Estimated by a model fitted to DFT

Q: What does surrogate r2SCAN+rVV10 give for P-3m1 AgScSe2(10-10) on P63mc CdBr2(0001) [4H polytype]?
A: The interface separation energy is 0.2 J/m².

Task: estimate the surrogate r2SCAN+rVV10 result for sillenite Bi12SiO20(110)/cubic RbI(110).
Answer: interface separation energy 0.56 J/m²

Q: What does surrogate r2SCAN+rVV10 give for cubic LaMg(100)/rhombohedral Ba2NF(0001) (remark: this method failed a lab check: work of separation)?
A: The interface separation energy is 0.93 J/m².

Task: estimate the surrogate r2SCAN+rVV10 result for P63/mmc Hf3Al3C5(0001) on Pm-3m SrMg(111).
Answer: interface separation energy 2.15 J/m²

Q: What does surrogate r2SCAN+rVV10 give for tetragonal CoPt(001)/tetragonal Co2B(110)?
A: The interface separation energy is 4.13 J/m².

Task: estimate the surrogate r2SCAN+rVV10 result for tetragonal K2HgO2(110)/orthorhombic Ag2O3(010).
Answer: interface separation energy 1.75 J/m²

Q: What does surrogate r2SCAN+rVV10 give for hexagonal GaN(0001)A/GaSe(0001) (P63/mmc)?
A: The interface separation energy is 0.6 J/m².

Task: estimate the surrogate r2SCAN+rVV10 result for perovskite Ti3AlC(100)/tetragonal TaP(001).
Answer: interface separation energy 4.4 J/m²

Q: What does surrogate r2SCAN+rVV10 give for orthorhombic Ca3GeO(121)/cubic BAs(110)?
A: The interface separation energy is 0.99 J/m².

Task: estimate the surrogate r2SCAN+rVV10 result for orthorhombic ZrSi(001)/orthorhombic Ca2Si(011) (remark: this method failed a lab check: work of separation).
Answer: interface separation energy 1.51 J/m²

Task: estimate the surrogate r2SCAN+rVV10 result for D03 Fe3Al(100)/orthorhombic PbZrO3(001) (remark: this method failed a lab check: work of separation).
Answer: interface separation energy 2.27 J/m²

Task: estimate the surrogate r2SCAN+rVV10 result for fcc Th(100)/tetragonal Mo5Si3(101).
Answer: interface separation energy 3.38 J/m²

Q: What does surrogate r2SCAN+rVV10 give for AuCu3-type TmIn3(110)/tetragonal MnAl(201)?
A: The interface separation energy is 2.2 J/m².

Q: What does surrogate r2SCAN+rVV10 give for Pbcn W2C(101) on R-3m MgAl2Se4(0001) (remark: this method failed a lab check: work of separation)?
A: The interface separation energy is 0.96 J/m².

Q: What does surrogate r2SCAN+rVV10 give for the Zn(0001)–PtSi(011) interface (remark: this method has passed no lab check, and failed one on pairs that react)?
A: The work of interfacial separation per unit area is 1.68 J/m².

Task: estimate the surrogate r2SCAN+rVV10 result for Ce(111) on TiSi-ended Ti5Si3(0001) (Mn5Si3 structure) (remark: this method has passed no lab check, and failed one on pairs that react).
Answer: work of interfacial separation per unit area 2.72 J/m²

Q: What does surrogate r2SCAN+rVV10 give for Fm-3m Ir(111) on I-42m Ag2BaGeS4(001) (remark: this method failed a lab check: work of separation)?
A: The interface separation energy is 1.61 J/m².

Q: What does surrogate r2SCAN+rVV10 give for monoclinic Nb6C5(11-1)/orthorhombic Mo2C(010)?
A: The interface separation energy is 4.59 J/m².

Q: What does surrogate r2SCAN+rVV10 give for cubic TiRu(100)/orthorhombic ScAlN2(100) [wurtzite (11-20)] (remark: this method failed a lab check: work of separation)?
A: The interface separation energy is 2.81 J/m².

Task: estimate the surrogate r2SCAN+rVV10 result for CaCu5-type ThIr5(0001)/β-Ta2N(0001).
Answer: interface separation energy 7.2 J/m²

Q: What does surrogate r2SCAN+rVV10 give for orthorhombic Pd2B(110)/rhombohedral LiPb(11-20)?
A: The interface separation energy is 1.84 J/m².

Q: What does surrogate r2SCAN+rVV10 give for P213 CoSi(100) on P-3m1 HfS2(0001) (remark: this method failed a lab check: work of separation)?
A: The interface separation energy is 0.85 J/m².

Task: estimate the surrogate r2SCAN+rVV10 result for C2/m NbSb2(20-1) on I222 Ag2BaSnSe4(001) (remark: this method failed a lab check: work of separation).
Answer: interface separation energy 0.51 J/m²

Task: estimate the surrogate r2SCAN+rVV10 result for the Sc(0001)–NaTaO3(120) interface (remark: this method failed a lab check: a work of adhesion's change between two substrates).
Answer: work of interfacial separation per unit area 2.42 J/m²